Rough figures, taken from calculations and perturbed at random

[approximate hybrid DFT (HSE06)] silicon-I, antimony–tellurium defect pair (Sb_Si–Te_Si): transition level above valence band (+3/+2) = 0.27 eV
[approximate hybrid DFT (HSE06)] monoclinic HfO2 (P21/c), Mg on Hf's site next to W on Hf's site: transition level above valence band (-2/-3) = 5.48 eV